Machine-learning estimates, not calculations

According to ML-predicted HSE06, a vacancy of Zr next to a vacancy of Zr in monoclinic ZrO2 (remark: shallow levels aren't counted) has a location of ε(-6/-8) above the valence band edge of 2.73 eV. According to ML-estimated HSE06, Lu on Y's site next to interstitial Ni in C-type Y2O3 has a binding energy at E_F = the conduction band's bottom of 0.16 eV. At the ML-estimated r2SCAN level, the interstitial Re atom in the 0 charge state in BN (space group P63/mmc) (hexagonal) shows a long-range migration barrier of 0.49 eV. At the ML-estimated HSE06 level, W on the Hf sublattice and La occupying one Hf site side by side in HfO2 (space group Pca21) shows a binding energy (positive if they attract) (Fermi level at the host's own trapped hole's level) of -0.06 eV.